Learned estimates of DFT results for possibly hypothetical materials (not calculations):

[ML-r2SCAN meta-GGA] TiNbSn2 [Pmm2], Nb and Sn on each other's sites, charge: 0: close anti-site pair energy = 1.72 eV